These calculated values have been blurred a little, so none is exact

LaAlO3, Cl interstitial [+1], rhombohedral; approximate r2SCAN; rate-limiting migration barrier (in all three dimensions): 2.24 eV
3C-SiC, B_C-V_C complex; approximate HSE06; binding energy (positive if they attract) (B_C(-1) + v_C(+2) → B_C–v_C(+1)): 1.18 eV
HfZrO4, Pd on interstitial sites, q = 0, ordered ferroelectric; approximate r2SCAN; migration barrier (along [1 0 0]): 1.04 eV
Y2O3, substitutional Ti on the Y sublattice diffusing with a Y vacancy with charge -2, bixbyite; approximate r2SCAN; migration energy (in all three dimensions): 2.87 eV
bulk 2H-MoS2, Se on S's site next to a vacancy of S; approximate HSE06; energy gain upon Se_S(0) + v_S(0) → Se_S–v_S(0): -0.32 eV
cubic GaAs, As_Ga-Ga_As complex; approximate HSE06; transition level below conduction band (0/-2): -0.05 eV
rutile TiO2, Br(i) in charge state +1; approximate r2SCAN; energy barrier for diffusion (excluding formation) (in all three dimensions): 0.75 eV
wurtzite GaN, Mn_Ga substitutional defect with O at a site normally held by N as its nearest neighbour; approximate HSE06; transition level above valence band (+2/+1): -0.16 eV
bixbyite In2O3, single Mo atom replacing In directly beside substitutional F on the O site; approximate HSE06; transition level above valence band (+4/+3): 1.67 eV
polar orthorhombic HfO2, Sr on Hf's site next to Sr on Hf's site; approximate HSE06; thermodynamic charge transition level (0/-1) from the valence band: 1.12 eV
GeO2 (P42/mnm), P migration by the interstitial mechanism, rutile, charge +3; approximate r2SCAN; migration energy (in all three dimensions): 2.62 eV
hexagonal La2O3, nearest-neighbour configuration of the Y-on-La substitution and Y substituting for La; approximate HSE06; charge-neutral pair binding energy: 0.65 eV